Compound & Symmetry & System & Theory & Remark & Result \\
\hline
Pd$_{3}$Zn & Pm$\bar{3}$m & neutral vacant Pd site, under palladium-rich conditions & ML-r2SCAN & - & defect formation energy 1.09 eV \\
Zn(0001) in contact with VSi-terminated V$_{3}$Si(001) (A15 structure) & - & - & ML-r2SCAN+rVV10 & this method failed a lab check & work of separation 2.81 J/m² \\
Zn$_{2}$Pd$_{4}$Ca$_{3}$ & C2/m & - & ML-r2SCAN & - & elastic shear modulus 25.1 GPa \\
Ga$_{2}$B$_{3}$H$_{30}$Se$_{2}$N$_{3}$ & Cmc2$_{1}$ & vacant H site & ML-r2SCAN with HSE06 band edges & further charges may be stable & (0/−) defect level above the top of the valence band 3.54 eV \\